Surrogate-model predictions

{"formula": "orthorhombic SrSn(001)/tetragonal Nb5Si3(100) stack", "xc": "ML-r2SCAN+rVV10", "work of separation [J m-2]": 1.9}
{"formula": "tetragonal Nb4N5(001)/B27-TiB(001) stack", "xc": "ML-r2SCAN+rVV10", "work of separation [J m-2]": 3.6}